Estimated by a model fitted to DFT

According to estimated HSE06, Lu on Si's site next to Se on N's site in β-Si3N4 (P63/m) (remark: shallow levels aren't counted) has a transition level above valence band (+1/0) of 0.61 eV.
At the ML-estimated HSE06 level, a Ca_Al substitution next to a Hf_Al substitution in α-Al2O3 (R-3c) (remark: shallow levels aren't counted) shows a +2/+1 level, VBM-referenced of 0.31 eV.